Machine-learning estimates for possibly hypothetical materials (not first-principles results)

a-CN (atomic ratio C:N = 49:51, mass density 1.595 g cm⁻³)
functional: ML-r²SCAN+rVV10
remark: a learned potential made the glass
Young's modulus: 48.0 GPa

amorphous Co39B49Hf12
functional: ML-r²SCAN
remark: a learned potential made the glass; the modulus is about 15% above a fully relaxed glass's
Young's modulus: 226 GPa

a-SiB$_{0.935}$CN$_{0.29}$ (mass density 2.850 g cm⁻³)
functional: ML-r²SCAN+rVV10
remark: a learned potential made the glass
Young's modulus: 307 GPa

amorphous La63Ti16Si13Ta8 oxide
functional: ML-r²SCAN+rVV10
remark: a learned potential made the glass
Young's modulus: 85 GPa

amorphous Sn40Se60
functional: ML-r²SCAN+rVV10
remark: a learned potential made the glass
Young's modulus: 24.3 GPa

a-AsPSe (atomic ratio As:P:Se = 52:5:43)
functional: ML-r²SCAN+rVV10
remark: a learned potential made the glass
Young's modulus: 17.6 GPa

a-Ta–Y–Ge–O (25.6 at.% Ta, 2.4 at.% Y, 1.5 at.% Ge and 70.5 at.% O)
functional: ML-r²SCAN+rVV10
remark: a learned potential made the glass
Young's modulus: 91 GPa

a-InGe$_{3}$
functional: ML-r²SCAN+rVV10
remark: a learned potential made the glass
Young's modulus: 67 GPa